Surrogate-model predictions

compound  method  remark  work of separation [J/m²]
rhombohedral MoB2(10-11)/CrB-type NiB(010) interface  ML-estimated r2SCAN+rVV10  -  4.01
P63/mmc Ti2InN(0001) on P-3m1 Ge2As2Te5(0001)  ML-estimated r2SCAN+rVV10  this method failed a lab check: work of separation  2.41
Fm-3m Co2FeAl(111) on Fm-3m Rb2PtCl6(111)  ML-estimated r2SCAN+rVV10  this method failed a lab check: work of separation  1.21
orthorhombic Ta5B6(010)/tetragonal MgF2(110) interface  ML-estimated r2SCAN+rVV10  this method failed a lab check: work of separation  0.89
orthorhombic FeP2(101)/orthorhombic SrZrO3(010) interface  ML-estimated r2SCAN+rVV10  -  1.79
orthorhombic Sc2Se3(001)/orthorhombic Na2PtO2(011) interface  ML-estimated r2SCAN+rVV10  -  0.84
orthorhombic CrB(021)/tetragonal Ta2Ni(110) interface  ML-estimated r2SCAN+rVV10  -  7.14
orthorhombic ZrPtGe(001)/trigonal Ti2O(0001) interface  ML-estimated r2SCAN+rVV10  -  4.53
I-4 ZnAl2Te4(100) on Fm-3m SrF2(110)  ML-estimated r2SCAN+rVV10  -  0.17
L12 ScRh3(100)/trigonal Ta2C(10-10) interface  ML-estimated r2SCAN+rVV10  -  6.28
orthorhombic PtF4(010)/cubic CaTe(100) interface  ML-estimated r2SCAN+rVV10  -  2.28
hexagonal YGa2(11-20)/trigonal Zr5Te6(10-10) interface  ML-estimated r2SCAN+rVV10  -  1.6